{"formula": "Hg0.25Zn0.75S0.5625Se0.4375/Hg0.125Zn0.6875Cd0.0625Mg0.125S0.9375Se0.0625 on GaAs(001)", "xc": "ML-HSE06 + spin-orbit coupling", "remark": "this method failed a lab check", "electron barrier from the first layer into the second [eV]": 0.32}
{"formula": "InAs/InSb0.1875As0.8125, pseudomorphic on GaSb(001)", "xc": "ML-HSE06 + spin-orbit coupling", "remark": "this method failed a lab check", "electron barrier from the first layer into the second [eV]": 0.04}